# Properties predicted by machine learning

We ran ML-r²SCAN on non-crystalline Si0.8La0.2O1.07N0.55 (remark: a learned potential made the glass) and found that its predicted band gap including tail states is 3.3 eV.

When non-crystalline Si19Sb11Te49S21 (at.%) is calculated with ML-r2SCAN+D3 (remark: a learned potential made the glass), the predicted band gap excluding tail states is 1.4 eV.

When non-crystalline Al11Ge4Sb54Se31 (at.%) is calculated with ML-HSE06 (remark: a learned potential made the glass), the predicted band gap excluding tail states is 1.5 eV.

We ran ML-HSE06 on non-crystalline Si0.5Sr0.3Y0.2O1.1N0.33 (remark: a learned potential made the glass) and found that its predicted band gap including tail states is 4.2 eV.

We ran ML-HSE06 on non-crystalline Si0.91Sc0.09O1.62N0.22 (remark: a learned potential made the glass) and found that its predicted band gap including tail states is 4.9 eV.

When amorphous La58Ta21Si21 oxide is calculated with ML-HSE06 (remark: a learned potential made the glass), the predicted band gap including tail states is 5.3 eV.

We ran ML-r²SCAN on amorphous Si50Ti34Sr16 oxide (remark: a learned potential made the glass) and found that its predicted band gap including tail states is 3.3 eV.

When amorphous Si60Ga40 oxide is calculated with ML-HSE06 (remark: a learned potential made the glass), the predicted band gap including tail states is 5.1 eV.

When non-crystalline Ge38As8Se54 (at.%) is calculated with ML-HSE06 (remark: a learned potential made the glass), the predicted band gap excluding tail states is 2.0 eV.

When amorphous S43As16Se41 is calculated with ML-HSE06 (remark: a learned potential made the glass), the predicted band gap excluding tail states is 2.5 eV.

We ran ML-HSE06 on non-crystalline Ga14Sb5Te37Se44 (at.%) (remark: a learned potential made the glass) and found that its predicted band gap excluding tail states is 1.4 eV.

When amorphous Si42La32Ta26 oxynitride with 34% N is calculated with ML-HSE06 (remark: a learned potential made the glass), the predicted band gap including tail states is 3.8 eV.